1. orthorhombic As3N5 [#44]: ML-DFT-r2SCAN vib. free energy (50 K) 87.9 meV per atom
2. iron (110) [Im-3m]/indium phosphide (100) [F-43m] interface: ML-r2SCAN+rVV10 interface dipole (ID) -0.62 eV
3. monoclinic SrMnF4 [#14]: ML-r2SCAN+U predicted band gap volume deformation potential -0.43 eV
4. double perovskite Cs2AgAsBr6: ML-r2SCAN+rVV10 energy separation between the two highest valence bands 0.746 eV
5. Al20Zn12Ga18Fe15 [Fm-3m]: ML-DFT-r2SCAN elastic modulus c11 171 GPa
6. orthorhombic PdRuAs [#62]: ML-DFT-r2SCAN ρλ figure of merit along the worst transport axis 23.5 ×10⁻¹⁶ Ω m²
7. orthorhombic Si2Rh5B4 [#69]: ML-DFT-r2SCAN density of states at the Fermi level 0.296 per eV per atom
8. tetragonal BeNiGeO4 [#91]: ML-r2SCAN+U energy separation to the next conduction band of the same spin 0.41 eV
9. monoclinic Y2Ag4CaGe3 [#6]: ML-DFT-r2SCAN elastic modulus c13 52 GPa
10. Y5Ti2VPAu2 [P42/mmc]: ML-DFT-r2SCAN cohesive energy Ec including the spin-orbit interaction 4.67 eV atom⁻¹
11. Co4Al4Pt [P222]: ML-DFT-r2SCAN logarithmic volume derivative of the magnetic moment 2.10
12. trigonal Ca2CdI6 [#156]: ML-r2SCAN shifted to the HSE06 gap + spin-orbit coupling direct absorption edge (α = 1 μm⁻¹) 3.19 eV